Neural-network predictions for materials that may not exist (not calculations)

When cubic CdS(110) grown on CaHBr(001) is calculated with ML-r2SCAN+rVV10, the shortest interfacial contact distance is 3.3 angstrom.

We ran ML-r2SCAN+rVV10 on NbAs(101) grown on B(11-20) and found that its shortest interfacial contact distance is 2.0 angstrom.

We ran ML-r2SCAN+rVV10 on P4/nmm HfSiS(001) on Pnma PdGe(011) and found that its shortest interfacial contact distance is 2.5 angstrom.

We ran ML-r2SCAN+rVV10 on Ta2Si(211) grown on RbTmO2(0001) and found that its shortest interfacial contact distance is 3.7 angstrom.

When CaO(100) grown on cubic TaN(100) is calculated with ML-r2SCAN+rVV10, the shortest interfacial contact distance is 2.2 angstrom.

We ran ML-r2SCAN+rVV10 on Mo2C(010) grown on Sb2Te(0001), coincidence cell 2 and found that its shortest interfacial contact distance is 2.5 angstrom.

When V(100) grown on InGaO3(11-20) is calculated with ML-r2SCAN+rVV10, the shortest interfacial contact distance is 1.9 angstrom.

When TbN(100) grown on ScVO4(101) is calculated with ML-r2SCAN+rVV10, the shortest interfacial contact distance is 2.2 angstrom.